Machine-learning estimates, not calculations

Q: What does ML-r²SCAN+rVV10 give for Y(0001) on Ti5Si3(10−10) (Mn5Si3 structure) (remark: this method has passed no lab check, and failed one on pairs that react)?
A: The ideal work of separation (W_sep) is 3.05 J/m^2.

Q: What does ML-r²SCAN+rVV10 give for Pb (111) on YB2 (10−11) (remark: this method has passed no lab check, and failed one on pairs that react)?
A: The ideal work of separation (W_sep) is 1.59 J/m^2.

Task: estimate the ML-r²SCAN+rVV10 result for the Ni2Si (100)/ZrTe (11-20) interface.
Answer: separation work 2.66 J/m^2

Q: What does ML-r²SCAN+rVV10 give for the TaN (10-10) [P-6m2]/Cu2SiS3 (010) interface (remark: this method failed a lab check: work of separation)?
A: The separation work is 0.58 J/m^2.